Calculated results with some random noise added

approximate HSE06 predicts that a Sn<sub>Si</sub>-Si<sub>i</sub> pair in c-silicon has a (2+/0) CTL below the CBM of 0.32 eV.

approximate r2SCAN gives Sn migration by the vacancy mechanism in Al2O3 (R-3c) (corundum, on Al's site, paired with a vacancy of Al, charge -2) (remark: 1 of the search's elastic bands or relaxations gave no result, which could hide a lower path) a migration barrier within the (0 0 1) plane of 2.51 eV.

approximate HSE06 predicts that Cd on Ga's site next to Sn on Ga's site in wurtzite GaN (P63mc) has a binding energy for neutral defects (energy released on pairing) of 2.91 eV.

approximate HSE06 gives a Ti<sub>Hf</sub>-N<sub>i</sub> pair in m-hafnia (remark: Ti_Hf–N_i(-3) can rearrange into a lower defect; a lower state of Ti_Hf–N_i(-4) may be missing; Ti_Hf–N_i can rearrange into a lower defect) a (3-/4-) CTL above the VBM of 4.83 eV.

approximate HSE06 predicts that a Ge<sub>Si</sub>-Vac<sub>N</sub> pair in β-silicon nitride has a (+/0) CTL above the VBM of 2.37 eV.

approximate HSE06 predicts that a Cl<sub>O</sub>-Hf<sub>Zr</sub> pair in baddeleyite (zirconium dioxide) has a binding energy for neutral defects (energy released on pairing) of 0.06 eV.

approximate HSE06 predicts that a Vac<sub>La</sub>-Vac<sub>O</sub> pair in hexagonal lanthana (remark: the host may rearrange around v_La–v_O(+2); a lower state of v_La–v_O(+2) may be missing; the host may rearrange around v_La–v_O(+1)) has a (2+/+) CTL above the VBM of 0.88 eV.

approximate HSE06 gives Al on Zn's site next to F on O's site in wurtzite ZnO (P63mc) a binding energy for neutral defects (energy released on pairing) of -1.33 eV.

approximate HSE06 predicts that palladium interstitial migration in TiO<sub>2</sub> (titanium dioxide) (P4<sub>2</sub>/mnm) (rutile, doubly positive) has a migration energy along [0 0 1] of 1.08 eV.

approximate HSE06 predicts that a Hf<sub>Al</sub>-H<sub>i</sub> pair in wurtzite aluminum nitride has a binding energy for (Hf<sub>Al</sub>–H<sub>i</sub>)<sup>0</sup> formed from Hf<sub>Al</sub><sup>+</sup> + H<sub>i</sub><sup>-</sup> (energy released on pairing) of 1.46 eV.

approximate HSE06 predicts that In on Ge's site next to N on Ge's site in diamond-cubic Ge (Fd-3m) has a binding energy for p-type limit, E<sub>F</sub> = E<sub>v</sub> (energy released on pairing) of 1.25 eV.

approximate HSE06 predicts that arsenic interstitial migration in SnO (tin monoxide) (P4/nmm) (tetragonal, singly negative) has a migration barrier within the (0 0 1) plane of 1.12 eV.

approximate r2SCAN predicts that tin interstitial migration in SiC (silicon carbide) (F-43m) (3C, doubly positive) (remark: The final single points moved r2SCAN's barrier by +0.29 eV, so it depends on the k-points, or on which electronic state a run finds; In r2SCAN another form that isn't compact lies up to 0.3 eV below the one that the barrier counts from; At the lowest form or the saddle a carrier is only weakly bound, and spreads over much of the supercell; At the highest saddle the closed shell isn't the lowest electronic state) has a three-dimensional migration energy of 3.88 eV.

approximate HSE06 predicts that a Ca<sub>Ga</sub>-Li<sub>Ga</sub> pair in monoclinic gallium(III) oxide (remark: the host may rearrange around Ca_Ga–Li_Ga(+1)) has a binding energy for Fermi level at the host's own trapped hole's level (energy released on pairing) of 1.44 eV.

approximate HSE06 predicts that a C<sub>O</sub>-Na<sub>i</sub> pair in alpha-quartz silica (P3<sub>2</sub>21) (remark: C_O–Na_i(+2) may not be converged; C_O–Na_i(+1) is lower with its parts further apart) has a (2+/+) CTL above the VBM of 1.02 eV.

approximate r2SCAN gives indium interstitial migration in ZnTe (zinc telluride) (F-43m) (zinc-blende, triply positive) (remark: In r2SCAN a form with the displaced host atom further from the guest, or the host further rearranged, lies up to 0.9 eV below the lowest compact form) a three-dimensional migration energy of 0.32 eV.

approximate HSE06 predicts that Be on In's site next to Se on P's site in zinc-blende InP (F-43m) has a binding energy for (Be<sub>In</sub>–Se<sub>P</sub>)<sup>0</sup> formed from Be<sub>In</sub><sup>-</sup> + Se<sub>P</sub><sup>+</sup> (energy released on pairing) of 0.02 eV.

approximate HSE06 predicts that a La<sub>Hf</sub>-H<sub>i</sub> pair in HfZrO<sub>4</sub> (HZO) (Pc) (ordered alloy structure) has a binding energy for (La<sub>Hf</sub>–H<sub>i</sub>)<sup>+</sup> formed from La<sub>Hf</sub><sup>0</sup> + H<sub>i</sub><sup>+</sup> (energy released on pairing) of -0.31 eV.

approximate HSE06 predicts that C on N's site next to Si on B's site in BN (F-43m) has a binding energy for neutral defects (energy released on pairing) of 6.36 eV.

approximate HSE06 gives a Hf<sub>In</sub>-Li<sub>Zn</sub> pair in InGaZnO<sub>4</sub> (IGZO) (P2/m) (ordered alloy structure) a binding energy for (Hf<sub>In</sub>–Li<sub>Zn</sub>)<sup>2+</sup> formed from Hf<sub>In</sub><sup>+</sup> + Li<sub>Zn</sub><sup>+</sup> (energy released on pairing) of 0.14 eV.

approximate HSE06 gives a C<sub>i</sub> center in cubic diamond (carbon) a (-/2-) CTL above the VBM of 5.8 eV.

approximate HSE06 predicts that a La<sub>Zr</sub>-H<sub>i</sub> pair in zircon-type ZrSiO<sub>4</sub> has a (2+/0) CTL above the VBM of 0.08 eV.

approximate HSE06 gives a W<sub>In</sub>-O<sub>i</sub> pair in c-indium(III) oxide a binding energy for neutral defects (energy released on pairing) of 3.23 eV.